A fitted model's guesses:

Li6H3As in P3m1, no. 156 by ML-HSE06+D3 → estimated band gap 2.1 eV
RbInGeCl6 in P-1, no. 2 by ML-DFT-HSE06 → estimated band gap 4.1 eV